## Bi24O33(SbO4)2 [R-3]
ML-r2SCAN results
remark: without LO-TO splitting
highest phonon wavenumber at q = 0 (without LO–TO splitting): 727 cm-1